Values estimated by a neural network for known or invented materials (not first-principles results)

ML-r2SCAN+rVV10 predicts that K$_{2}$Ga$_{5}$Ag$_{3}$Te$_{4}$Se$_{6}$ (C2, no. 5) has a hole effective mass of 0.76 m_e.